Surrogate-model predictions

| formula | space group | system | method | result |
|---|---|---|---|---|
| cubic GaAs | - | nearest-neighbor pair of Fe at a Ga site and a C_As substitution | surrogate HSE06 | charge-conserving binding energy for C_As(-1) + Fe_Ga(-1) → C_As–Fe_Ga(-2) -0.43 eV |
| diamond cubic Si | - | Bi on Si's site next to interstitial Cu | surrogate HSE06 | equilibrium binding energy at mid-gap -0.39 eV |
| zinc-blende InP | F-43m | Mg_In substitutional defect and the Al_In substitutional defect on neighbouring sites | ML-predicted HSE06 | binding energy (positive if they attract) (Fermi level at the conduction band's bottom) -0.01 eV |
| 4H-SiC | P63mc | Sn on C's site next to Sn on C's site | ML-predicted HSE06 | complex binding energy with E_F at the valence band's top -0.32 eV |
| β-Ga2O3 | C2/m | Be on the Ga sublattice in the first coordination shell of the Lu-on-Ga substitution | ML-HSE06 | fixed-charge binding energy (q = -1) 0.21 eV |
| diamond | - | Al on C's site next to Pt on C's site | surrogate HSE06 | energy released by the reaction Al_C(-1) + Pt_C(0) → Al_C–Pt_C(-1) 0.83 eV |
| low quartz (SiO2) | - | Na on Si's site next to interstitial Na | estimated HSE06 | complex binding energy, Na_Si(-2) + Na_i(+1) → Na_Si–Na_i(-1) 3.04 eV |
| zinc-blende CdTe | - | Sn at a site normally held by Cd next to an extra F atom between lattice sites | ML-HSE06 | binding energy in the neutral charge state 0.93 eV |
| zinc-blende ZnTe | - | complex of Hf substituting for Zn and Y on the Zn site | ML-estimated HSE06 | binding energy of the +1 complex 0.23 eV |
| monoclinic ZrO2 | - | P atom occupying a Zr site beside La in place of one Zr atom | ML-predicted HSE06 | binding energy (positive if they attract) (La_Zr(+1) + P_Zr(+2) → La_Zr–P_Zr(+3)) 0.6 eV |
| bixbyite In2O3 | - | Ca on the In site paired with a Be_i interstitial | ML-HSE06 | binding energy with pair and constituents neutral 3.24 eV |
| 2H-MoS2 | - | In_Mo-Nb_Mo complex | estimated HSE06 | pair binding energy at total charge -3 -0.89 eV |
| α-aluminum(III) oxide | - | substitutional Be impurity at the Al site neighboring a vanadium interstitial | estimated HSE06 | binding energy (positive if they attract) (Be_Al(-1) + vanadium_i(+2) → Be_Al–vanadium_i(+1)) 1.73 eV |
| hafnon, HfSiO4 | - | Ba substituting for Hf paired with Ta substituting for Si | ML-HSE06 | binding energy (positive if they attract) (Ba_Hf(-2) + Ta_Si(-1) → Ba_Hf–Ta_Si(-3)) -0.12 eV |
| wurtzite AlN | P63mc | Br_N-Si_Al pair | ML-HSE06 | binding energy of the neutral pair 1.23 eV |
| monoclinic HfO2 | - | nearest-neighbor pair of an extra, interstitial Mn atom and a Lu atom occupying a Hf site | surrogate HSE06 | complex binding energy with E_F at the conduction band's bottom -0.08 eV |
| wurtzite BeO | P63mc | one Re atom in place of a host Be atom and an interstitial Li atom side by side | surrogate HSE06 | binding energy of the +4 complex -2.03 eV |
| wurtzite GaN | - | Hf at a site normally held by Ga immediately neighbouring one Ni atom in place of a host Ga atom | surrogate HSE06 | binding energy of the neutral pair 2.74 eV |
| wurtzite ZnO | P63mc | Si_Zn-Sr_Zn pair | surrogate HSE06 | binding energy (positive if they attract) (between neutral defects) 0.16 eV |
| SiGe, ordered as zinc blende (the real alloy is random) | - | complex of substitutional selenium on the germanium sublattice and a hydrogen atom at an interstitial site | ML-predicted HSE06 | reaction energy gain for Se_Ge(+2) + H_i(-1) → Se_Ge–H_i(+1) 1.29 eV |
| rock-salt MgO | - | one Br atom in place of a host O atom directly beside In on the Mg sublattice | surrogate HSE06 | binding energy when E_F lies at mid-gap -0.49 eV |
| 2H-WS2 | - | Ti_W-H_i pair | ML-estimated HSE06 | binding energy (positive if they attract) (Ti_W(-2) + H_i(+1) → Ti_W–H_i(-1)) 1.44 eV |
| zinc-blende ZnS | - | nearest-neighbour configuration of an extra Co atom between lattice sites and a single S atom replacing Zn | ML-HSE06 | complex binding energy, S_Zn(-1) + Co_i(+1) → S_Zn–Co_i(0) 1.69 eV |
| rutile TiO2 | - | Co_i-Li_i complex | ML-HSE06 | energy gain upon Co_i(+1) + Li_i(+1) → Co_i–Li_i(+2) 0.05 eV |
| 2H-WSe2 | P63/mmc | substitutional zinc on the tungsten sublattice next to the selenium vacancy | surrogate HSE06 | neutral-state association energy 1.29 eV |
| crystalline InGaZnO4, with Ga and Zn ordered in rows | - | single Mn interstitial with Nb occupying one Zn site as its nearest neighbour | estimated HSE06 | binding energy with pair and constituents neutral 0.45 eV |
| ZrSiO4 | I41/amd | Ti replacing a Si atom beside a N atom occupying an O site | ML-estimated HSE06 | binding energy (positive if they attract) (N_O(0) + Ti_Si(0) → N_O–Ti_Si(0)) 0.11 eV |
| rutile SnO2 | P42/mnm | Be_Sn-Be_i pair | ML-predicted HSE06 | binding energy at E_F = the valence band's top 0.57 eV |
| HfZrO4 | Pc | complex of Ca replacing a Zr atom and Y on the Hf site, an ordered alloy | ML-estimated HSE06 | pair binding energy at total charge 0 0.6 eV |
| argutite (GeO2) | - | nearest-neighbor pair of a Ta_Ge substitution and Cl on the O site | ML-predicted HSE06 | complex binding energy, Cl_O(+1) + Ta_Ge(+1) → Cl_O–Ta_Ge(+2) -0.55 eV |
| hexagonal La2O3 | - | complex of Zn replacing a La atom and a vacant La site | ML-estimated HSE06 | stabilization energy of the pair in Zn_La(-1) + v_La(-3) → Zn_La–v_La(-4) -0.06 eV |
| beta-Si3N4 | P63/m | nearest-neighbor pair of an extra, interstitial N atom and a Be atom occupying a Si site | ML-HSE06 | fixed-charge binding energy for Be_Si(-2) + N_i(+1) → Be_Si–N_i(-1) 2.73 eV |